# Estimates from a network trained on simulations for real and hypothetical materials (not calculations)

HfNi–amorphous Al2O3 interface by ML-r²SCAN (remark: a learned potential made the glass) => unrelaxed W_sep 3.08 J/m^2
junction between BaTixGe1−xO3 (x = 0.5) and LaScO3, coherently strained to (001)-oriented LSAT by an ML model of a dielectric-dependent hybrid+SOC (remark: this method failed a lab check) => E_c(LaScO3) - E_c(BaTi0.5Ge0.5O3) 1.76 eV
GaScLa2O6 (Cmce) by ML-r²SCAN => bulk modulus B_0 173 GPa
Fm-3m LaBi(100)/Pnma BaCO3(101) by ML-r²SCAN+rVV10 with HSE06 band edges (remark: this method failed a lab check) => Schottky barrier to the conduction band 1.87 eV
Cs3Hf6Te9Se2S (Pm) by ML-r²SCAN => modulus of elasticity in shear 15.9 GPa
BiOCl monolayer contacted by PdTe2 by ML-r²SCAN+rVV10 => unrelaxed work of adhesion 0.22 J/m^2
ordered AgCd0.5Zn1.5GaS4 (P1), Pr incorporated on the Cd sublattice, in the growth limit that most favours this defect by ML-r²SCAN with HSE06 band edges (remark: further charges may be stable) => formation energy with the Fermi level at midgap 1.27 eV
Hf4SrN6 (Cmcm) by ML-r²SCAN => modulus of elasticity in shear 120 GPa